Surrogate-model predictions (not first-principles results):

1. orthorhombic Li2GeSeS2 (Cmc21): ML-DFT (r2SCAN) highest polar longitudinal frequency 473 cm-1
2. monoclinic sodium scandium fluoride NaScF4 (P2/m): ML-DFT (r2SCAN) highest polar longitudinal frequency 642 cm-1
3. orthorhombic ordered PrMg0.5Zn0.5PO (Aea2): ML-DFT (r2SCAN) highest polar longitudinal frequency 569 cm-1
4. VOF3 (Cmcm): ML-r²SCAN and r²SCAN+rVV10 highest polar longitudinal frequency 1091 cm-1
5. rhombohedral barium bismuth tin sulfide BaBi2SnS6 (R3): ML-DFT (r2SCAN) highest polar longitudinal frequency 311 cm-1
6. triclinic InCdSbS (P1): ML-r²SCAN and r²SCAN+rVV10 highest polar longitudinal frequency 304 cm-1
7. Sm2GaYO6 (C2/m): ML-DFT (r2SCAN) highest polar longitudinal frequency 669 cm-1
8. rhombohedral KBa2O2F (R-3m): ML-DFT (r2SCAN) highest polar longitudinal frequency 424 cm-1
9. triclinic Li3Ag3P2S8 (P1): ML-DFT (r2SCAN) highest polar longitudinal frequency 572 cm-1
10. monoclinic Sr4Ba6O15F2 (P2/m): ML-r²SCAN+rVV10 and r²SCAN highest polar longitudinal frequency 841 cm-1
11. orthorhombic calcium titanium nitride Ca7TiN6 (Ibam): ML-r²SCAN and HSE06 highest polar longitudinal frequency 732 cm-1
12. KNaN2H4S2O6 (P21): ML-DFT (r2SCAN) highest polar longitudinal frequency 3558 cm-1
13. tetragonal HgAg2GeTe4 (I-42m): ML-r²SCAN and r²SCAN+rVV10 highest polar longitudinal frequency 223 cm-1
14. tetragonal barium neodymium zinc oxide BaNd2ZnO5 (I4/mcm): ML-DFT (r2SCAN) highest polar longitudinal frequency 635 cm-1
15. cubic hafnium antimonide Hf3Sb4 (I-43d): ML-r²SCAN and r²SCAN+rVV10 highest polar longitudinal frequency 186 cm-1
16. hexagonal calcium indium nitride Ca3InN3 (P63/m): ML-r²SCAN+rVV10 and r²SCAN highest polar longitudinal frequency 604 cm-1
17. monoclinic magnesium manganese fluoride MgMnF4 (Cm): ML-r²SCAN+U and HSE06 highest polar longitudinal frequency 589 cm-1
18. BaSeO4 (P21/c): ML-DFT (r2SCAN) highest polar longitudinal frequency 937 cm-1
19. Ca3BeTe4 (P1): ML-r²SCAN and r²SCAN+rVV10 highest polar longitudinal frequency 431 cm-1
20. monoclinic zirconium scandium indium nitride Zr3Sc6In3N13 (Cm): ML-DFT (r2SCAN) highest polar longitudinal frequency 714 cm-1
21. Zn3CdTe4 (P-43m): ML-r²SCAN and r²SCAN+rVV10 highest polar longitudinal frequency 197 cm-1
22. Al7In7Te20 (Pmm2): ML-r²SCAN+rVV10 and r²SCAN highest polar longitudinal frequency 370 cm-1
23. orthorhombic magnesium rhodium oxide MgRh2O4 (Imma): ML-DFT (r2SCAN) highest polar longitudinal frequency 681 cm-1
24. tetragonal barium yttrium oxide Ba3Y2O6 (I4/mmm): ML-DFT (r2SCAN) highest polar longitudinal frequency 636 cm-1